Q: What does ML-DFT (r2SCAN) give for a Ta3Pt2(301) slab in P4/mbm, No. 127?
A: The work function is 4.35 eV.

Q: What does ML-DFT (r2SCAN) give for Ge in Cu at 550 K?
A: The grain boundary segregation free energy is -0.39 eV.

Q: What does ML-DFT (r2SCAN) give for amorphous S-In-Ge (22 at.% In and 16 at.% Ge, balance S) (remark: a learned potential made the glass)?
A: The static dielectric constant is 12.1.

Q: What does ML-DFT (r2SCAN) give for the Ti_Ni–Ni_Ti double antisite in Ni2TiGa in P63/mmc, No. 194 (charge: 0)?
A: The formation energy of a close antisite pair is 1.85 eV.

Q: What does ML-hybrid DFT (HSE06) give for LiGaF4 in Pbcn?
A: The estimated E_gap is 8.32 eV.

Task: estimate the ML-r2SCAN+rVV10 result for the cubic CoSi(110)/cubic ScPt(111) interface (remark: this method failed a lab check).
Answer: interfacial work of separation 3.05 J m⁻²

Task: estimate the ML-r2SCAN+rVV10 result for C7H9BrClNO4 in P-1, No. 2.
Answer: mh* 8.2 m0

Q: What does ML-DFT (r2SCAN) give for RbNbO3 in I-4c2, No. 120 (remark: without LO-TO splitting)?
A: The highest optical phonon frequency at Γ is 849 cm⁻¹.